Machine-learning estimates for real and hypothetical materials:

When Ca3Bi2Te6 in R-3m (at 300 kelvin) is calculated with ML-r2SCAN+rVV10, the lattice thermal conductivity κ_pure of isotopically pure material is 1.95 W/mK.

When AuInS2 in P4_2/m (at 300 kelvin) is calculated with ML-r2SCAN+rVV10, the lattice thermal conductivity κ_pure of isotopically pure material is 1.93 W/mK.

We ran ML-r2SCAN on CaBa4Te5 in P3m1 and found that its r2SCAN-BTE orientationally averaged lattice thermal conductivity at room temperature in the isotopically pure limit is 2.44 W/mK.

When CuCoLaO4 in Imma (at 300 kelvin) is calculated with ML-r2SCAN+U, the lattice thermal conductivity κ_pure of isotopically pure material is 4.5 W/mK.